These calculated values have been blurred a little, so none is exact.

Approximate HSE06 puts the E$_{b}$ (energy released on pairing) for Fermi energy at mid-gap for an As antisite on the Ga site complexed with a Zn atom occupying a Ga lattice site (As$_{Ga}$–Zn$_{Ga}$) in zinc-blende gallium monoarsenide at about 0.77 eV.
At the approximate r²SCAN+rVV10 with HSE06 band edges level, the CBO (AlP relative to Bi$_{2}$TeO$_{5}$) for cubic AlP (100) deposited on orthorhombic Bi$_{2}$TeO$_{5}$ (100) is about 1.43 eV.
In this work, the conduction band offset (Tm$_{2}$O$_{3}$ relative to Ge) for amorphous Tm2O3 on Ge (remark: a learned potential made the glass; this method failed its lab check; 4f levels left out) at the approximate r²SCAN with hybrid band edges level is 2.5 eV.
Based on approximate HSE06, the E$_{b}$ (energy released on pairing) for Sn$_{Ga}^{+}$ + Zn$_{Ga}^{0}$ → (Sn$_{Ga}$-Zn$_{Ga}$)$^{+}$ for a Sn atom occupying a Ga lattice site complexed with a Zn atom occupying a Ga lattice site (Sn$_{Ga}$–Zn$_{Ga}$) in monoclinic gallium sesquioxide is estimated at -0.01 eV.
Checked the approximate HSE06 E$_{b}$ (energy released on pairing) for Hf$_{La}^{0}$ + V$_{La}^{3-}$ → (Hf$_{La}$-V$_{La}$)$^{3-}$ for Hf on La's site next to a vacancy of La in hexagonal La2O3 (P-3m1) (remark: a level of Hf_La(0) may be missing) and got about 0.52 eV.
The VBO (Ba$_{3}$As$_{2}$O$_{8}$ relative to CaSnF$_{6}$) for rhombohedral Ba$_{3}$As$_{2}$O$_{8}$ (0001) deposited on rhombohedral CaSnF$_{6}$ (01$\bar{1}$2), according to approximate r²SCAN+rVV10 with HSE06 band edges, is 2.87 eV.
The charge-state transition level (3-/-) under the CBM that approximate HSE06 assigns to Sn vacancy in rutile SnO2 (P42/mnm) (remark: the host may rearrange around v_Sn(-1); v_Sn can rearrange into a lower defect) is 0.09 eV.
[approximate HSE06 + spin-orbit coupling] The CBO (AlAs$_{0.875}$P$_{0.125}$ relative to GaAs) for GaAs/AlAsP (12.5% P) on GaAs(110) is about -0.1 eV.
For the electron Schottky barrier shift Δφ$_{Bn}$ of substitutional B on Si site 1 of plane 5, with 4 Si nearest neighbors, in sample 23 of an amorphous Ti$_{0.50}$Si$_{0.50}$ contact to Si, approximate r²SCAN (VASP, relaxed) yields 0.7 eV.
At the approximate r2SCAN level, the charge-state transition level (-/+) referenced to the VBM for an Y atom occupying an Al lattice site complexed with interstitial H (Y$_{Al}$–H$_{i}$) in corundum (aluminum(III) oxide) is 4.40 eV.
Using approximate HSE06, we find that the E$_{b}$ (energy released on pairing) for neutral defects for a Ca atom occupying a Hf lattice site complexed with a Mg atom occupying a Hf lattice site (Ca$_{Hf}$–Mg$_{Hf}$) in monoclinic hafnium(IV) oxide (remark: the host may rearrange around Ca_Hf–Mg_Hf(0); the host may rearrange around Ca_Hf(0)) is about 1.3 eV.
Question: For a C atom occupying a N lattice site complexed with interstitial H (C$_{N}$–H$_{i}$) in hexagonal boron nitride (remark: C_N–H_i(-2) is lower with its parts further apart), what is the E$_{b}$ (energy released on pairing) for Fermi energy at the conduction band edge in approximate HSE06? Answer: -0.83 eV.
